formula, theory, interface energy [J/m²]
TaGe2 on ZnO(10-10), ML-r²SCAN, 1.2
Pd5In3 on InAlP2(110), ML-r²SCAN, 0.7
AlGaSb₂(001)/VPd₂ interface, ML-r²SCAN, -0.2
V3Rh on 6H-SiC(0001), ML-r²SCAN, 1.7